## V₂BiYO₈ [I4̄m2, tetragonal]
ML-r²SCAN results
remark: without LO-TO splitting
top zone-centre optical mode: 903 cm⁻¹

## Y₃N₂ [P3̄m1, trigonal]
ML-r²SCAN results
Drude plasma frequency calculated with r2SCAN: 3.02 eV

## Zn₂Lu₂O₅ [C2/c, monoclinic]
ML-r²SCAN results
κL (avg., isotopically pure, 300 K, r2SCAN-BTE): 6.9 W/(m K)

## amorphous Sb–Te–Se (20 at.% Sb, 55 at.% Te and 25 at.% Se)
ML-r²SCAN+rVV10 results
remark: a learned potential made the glass
mass density: 5.59 g/cm3